ML-r2SCAN with hybrid band edges predicts that the a-Mg0.8La0.2O0.94N0.1/indium arsenide interface (remark: a learned potential made the glass; this method failed a lab check) has a CBM of Mg0.8La0.2O0.94N0.1 relative to InAs of 2.7 eV.

ML-r2SCAN with hybrid band edges predicts that the a-Sn0.8La0.2O1.9/1L-WSe2 interface (remark: a learned potential made the glass; this method failed a lab check) has a CBM of Sn0.8La0.2O1.9 relative to WSe2 of -1.2 eV.

ML-r2SCAN with hybrid band edges gives amorphous Er0.6Zn0.4Al0.79N0.34 on Si (remark: a learned potential made the glass; this method failed a lab check; 4f levels left out) a CBM of Er0.6Zn0.4Al0.79N0.34 relative to Si of 1.0 eV.

ML-r2SCAN with hybrid band edges predicts that the a-Be0.7Hf0.3O1.3/gallium nitride interface (remark: a learned potential made the glass; this method failed a lab check) has a CBM of Be0.7Hf0.3O1.3 relative to GaN of 2.5 eV.